Machine-learning estimates, not calculations

* tetragonal STO, S_O–W_Sr pair: ML-predicted HSE E_bind (S_O (q = 0) + W_Sr (q = +4) → (S_O–W_Sr) (q = +4), isolated defects minus complex) 0.52 eV
* rhombohedral LaAlO3 (R-3c), F on O's site next to Ni on Al's site: ML-estimated HSE E_bind (F_O (q = +1) + Ni_Al (q = -1) → (F_O–Ni_Al) (q = 0), isolated defects minus complex) 0.5 eV
* monoclinic hafnia (P2_1/c, monoclinic), C_Hf–H_i pair: ML-estimated HSE E_bind (C_Hf (q = 0) + H_i (q = -1) → (C_Hf–H_i) (q = -1), isolated defects minus complex) 2.97 eV
* 4H-SiC (P63mc), Be on C's site next to N on Si's site: ML-predicted HSE E_bind (neutral defects, isolated defects minus complex) 3.91 eV
* HfZrO4 (Pc), Fe on Hf's site next to La on Hf's site, an ordered alloy: ML-predicted HSE E_bind (Fe_Hf (q = -4) + La_Hf (q = -1) → (Fe_Hf–La_Hf) (q = -5), isolated defects minus complex) -0.25 eV
* rutile germania (P4_2/mnm, tetragonal), H_i–K_i pair: surrogate HSE E_bind (H_i (q = +1) + K_i (q = +1) → (H_i–K_i) (q = +2), isolated defects minus complex) -0.16 eV
* MgO (Fm-3m), F on O's site next to Hf on Mg's site: surrogate HSE E_bind (F_O (q = +1) + Hf_Mg (q = 0) + e⁻ → (F_O–Hf_Mg) (q = 0), isolated defects minus complex) 0.74 eV
* B4 zinc oxide, Mg_Zn–N_i pair: surrogate HSE E_bind (Mg_Zn (q = 0) + N_i (q = -1) → (Mg_Zn–N_i) (q = -1), isolated defects minus complex) 0.27 eV
* rutile SnO2 (P42/mnm), Nb on Sn's site next to Ni on Sn's site: ML-estimated HSE E_bind (neutral defects, isolated defects minus complex) 2.28 eV
* 2H-WSe2 (P63/mmc), vacancy of W next to interstitial Ni: surrogate HSE E_bind (V_W (q = -1) + Ni_i (q = 0) → (V_W–Ni_i) (q = -1), isolated defects minus complex) 1.53 eV
* CuAu-I ordered InGaAs2 (P-4m2, tetragonal), Ca_Ga–Li_In pair, ordered alloy phase: surrogate HSE E_bind (Ca_Ga (q = -1) + Li_In (q = 0) → (Ca_Ga–Li_In) (q = -1), isolated defects minus complex) 0.39 eV
* IGZO (P2/m, monoclinic), Si_Ga–V_Zn pair, ordered alloy phase: ML-predicted HSE E_bind (Si_Ga (q = +1) + V_Zn (q = -2) → (Si_Ga–V_Zn) (q = -1), isolated defects minus complex) 0.9 eV
* monoclinic ZrO2 (P21/c), Si on Zr's site next to interstitial Cu: ML-HSE E_bind (neutral defects, isolated defects minus complex) 1.36 eV
* diamond cubic silicon (Fd-3m, cubic), Ta_Si–Cl_i pair: estimated HSE E_bind (n-type limit, E_F = E_c, isolated defects minus complex) 0.99 eV
* wurtzite gallium nitride (P6_3mc, hexagonal), C_N–Re_Ga pair: estimated HSE E_bind (E_F = E_v + E_g/2, isolated defects minus complex) 1.74 eV
* w-aluminum nitride, Be_Al–Ni_i pair: ML-estimated HSE E_bind (Be_Al (q = -1) + Ni_i (q = 0) → (Be_Al–Ni_i) (q = -1), isolated defects minus complex) 0.51 eV